All results below come from a machine-learned surrogate that estimates what the named method would give; none is a calculation or measurement. Some random noise has been added.

For the Cd(0001)/rock salt-type CaO(110) stack with C at 0.60 monolayer coverage between the layers (remark: this method failed a lab check: a work of adhesion's change between two substrates), the relaxed separation work expected from ML-predicted r2SCAN+rVV10 is 0.26 J/m².
The relaxed separation work (lower of the values for leaving the impurity on the film or on the substrate) for a film of Au(001) on C-ended tungsten carbide-type WC(0001) with 6.8 atoms of Si per square nanometre at the interface (remark: this method has passed no lab check, and failed one on pairs that react), according to ML-predicted r2SCAN+rVV10, is 1.8 J/m2.
According to ML-predicted r2SCAN, the impurity-modified work of separation for the Sn(100)/C-ended WC(0001) (tungsten carbide structure) junction incorporating S at a dose of 1.3e15 cm^-2 (remark: not checked against measurements) equals 0.25 J/m2.
The work of adhesion (energy per area to part the interface into relaxed surfaces, leaving the impurity where the energy is lower) for Al(001) on VN(001) (rock salt structure) with C at 1/2 monolayer coverage between them (remark: not checked against measurements), according to ML-predicted r2SCAN, is about 0.7 J/m².
Next is rutile-type OsO2(101) covered first with Ti at a coverage of 2/3 ML and then with Rh(111) (remark: this method has passed no lab check, and failed one on pairs that react), where ML-predicted r2SCAN+rVV10 puts the film-substrate work of separation (including relaxation, with the impurity remaining on the surface where it is more stable) at about 4.7 J/m2.
Within ML-predicted r2SCAN+rVV10, the relaxed separation work (lower of the values for leaving the impurity on the film or on the substrate) for the Cr(110)-on-rock salt-type TaC(110) interface carrying 1/4 ML of H (remark: this method has passed no lab check, and failed one on pairs that react) comes to about 4.09 J/m².
Turning to Ir(001) in contact with Al2O3(100) (β-gallia structure) across an interface containing 10.7 atoms/nm² of B (remark: this method failed a lab check: a work of adhesion's change between two substrates), the ML-predicted r2SCAN+rVV10 relaxed separation work (lower of the values for leaving the impurity on the film or on the substrate) amounts to 1.02 J/m2.
For the relaxed separation work (lower of the values for leaving the impurity on the film or on the substrate) for an overlayer of W(110) on Mn5Si3-type Ti5Si3(10-10) with 13.2 atoms of O per square nanometre at the buried interface (remark: this method has passed no lab check, and failed one on pairs that react), the ML-predicted r2SCAN+rVV10 value is 1.54 J/m².
For Cu(111) on Ni2Si(210) (Co2Si structure) with C impurities at 4.8e14 cm⁻² between them (remark: not checked against measurements), we find the ML-predicted r2SCAN relaxed separation work (lower of the values for leaving the impurity on the film or on the substrate) to be 2.8 J/m2.
The ML-predicted r2SCAN functional places the relaxed work of separation for the Cu(111)/Ta3N5(011) (pseudobrookite structure) boundary decorated with Cl at 0.33 monolayer coverage (remark: not checked against measurements) at about 0.47 J/m2.
The ML-predicted r2SCAN prediction for the interfacial work of separation of CuPd(110) on rutile-type IrO2(100) with S at a dose of 8.3e14 cm^-2 trapped beneath the film (remark: not checked against measurements) is about 1.02 J/m².
